Surrogate-model predictions

[surrogate r2SCAN+rVV10] P-31c Ti3O(0001) on P6/mmm AlB2(0001): ideal work of separation = 7.23 J m⁻²
[surrogate r2SCAN+rVV10] orthorhombic BiNbO4 (100)/rhombohedral CaCO3 (10-11) junction: ideal work of separation = 0.88 J m⁻²
[surrogate r2SCAN+rVV10] cubic PdCu3 (111)/hexagonal MoP (0001) junction: ideal work of separation = 4.02 J m⁻²
[surrogate r2SCAN+rVV10] hexagonal RhTe (10-10)/tetragonal CuGaSe2 (110) junction (remark: this method failed a lab check: work of separation): ideal work of separation = 0.75 J m⁻²
[surrogate r2SCAN+rVV10] P21/c MoO2(100) on Cm ScAl3N4(010) [wurtzite (11-20)] (remark: this method failed a lab check: work of separation): ideal work of separation = 2.91 J m⁻²
[surrogate r2SCAN+rVV10] cubic Nb (110)/orthorhombic NiSi (001) junction: ideal work of separation = 4.13 J m⁻²
[surrogate r2SCAN+rVV10] tetragonal Ni2B (110)/rhombohedral Bi2Se3 (0001) junction (remark: this method failed a lab check: work of separation): ideal work of separation = 1.68 J m⁻²
[surrogate r2SCAN+rVV10] cubic ScNiSb (110)/orthorhombic Sr2GeSe4 (010) junction: ideal work of separation = 1.05 J m⁻²
[surrogate r2SCAN+rVV10] Pm-3m VTc(111) on P-3m1 HfSe2(0001) (remark: this method failed a lab check: work of separation): ideal work of separation = 1.46 J m⁻²
[surrogate r2SCAN+rVV10] orthorhombic LaLuO3 (100)/cubic Rb2Se (110) junction: ideal work of separation = 0.95 J m⁻²
[surrogate r2SCAN+rVV10] cubic HfRu (110)/tetragonal TaNi2 (112) junction: ideal work of separation = 4.42 J m⁻²
[surrogate r2SCAN+rVV10] cubic NbC (100)/tetragonal AgInTe2 (110) junction (remark: this method failed a lab check: work of separation): ideal work of separation = 0.78 J m⁻²
[surrogate r2SCAN+rVV10] Cmc21 Si2N2O(110) on Pca21 HfO2(100): ideal work of separation = 2.77 J m⁻²
[surrogate r2SCAN+rVV10] hexagonal Si3N4 (0001)/trigonal MgBr2 (0001) junction: ideal work of separation = 0.27 J m⁻²
[surrogate r2SCAN+rVV10] cubic NdPt2 (110)/tetragonal Ta3B2 (110) junction: ideal work of separation = 4.2 J m⁻²
[surrogate r2SCAN+rVV10] cubic Cs2TeBr6 (111)/cubic CaF2 (111) junction: ideal work of separation = 0.25 J m⁻²